Estimates, from a fitted model

# ML-estimated melting point T_m [K]; ML-estimated characteristic Debye temperature [K]; ML-estimated atomic volume [Å³]
Tl₆Sb₈Sn₃Ag₆S₂₆: 780 176 25
Cd0.7Sr0.3F2: 1400 316 14.3
CuIr₃: 1900 371 13.6
K2MnIn2Cl12: 570 165 27
As3.8In0.2S5 (P21/m): 610 185 25
FeAg₂GeSe₄: 960 190 24
BSb₀.₉₇As₀.₀₃: 1500 470 17.7
YbGe₂: 1300 261 21
Ho₂SnS₅: 1600 299 20
Sr₅Rh: 850 141 46
OS: 290 205 19.5
KCs2InF6: 1300 238 19.7
ordered TlSe₁.₅S₄.₅: 540 161 25
EuGeS₄Hg: 1200 211 24
Te₂H: 520 159 24
Ge₄Hf₂Te₇: 1100 192 28
LaSm: 1300 154 35
Nb₂Sb₅: 1500 307 23
CaTm6In2O13: 2300 405 13.7
Ce₃Mg₅: 1000 235 29
YLa2: 1200 164 36
Rb₄Zn₅Cl₉: 600 165 28
orthorhombic Ti₂NiO₅ (Cmcm): 1900 607 11.1
Mg2MnO4: 2000 670 10.3
hexagonal Ni₅Pb₃ (P6₃/mcm): 1100 226 15.7
Dy₂₆Fe₈Sn₉: 1400 213 25
AuFe₂: 1400 272 13.9
ReAl₂: 2100 473 14.4
NdY0.9Sb0.9S0.1: 2000 230 29
orthorhombic SiPdSe (Pca2₁): 1300 342 17.7
NI₃: 310 102 37
In₉La₂₆Rh₈: 1100 166 30